# Properties predicted by machine learning for possibly hypothetical materials (not first-principles results)

Calculations on Nb3Be on amorphous HfO2 with ML-r²SCAN (remark: a learned potential made the glass) yield a unrelaxed work of separation of 3.10 J/m².
Calculations on rhombohedral CaSiF₅ in R3̄ with ML-r²SCAN yield a formation energy of -3.65 eV per atom.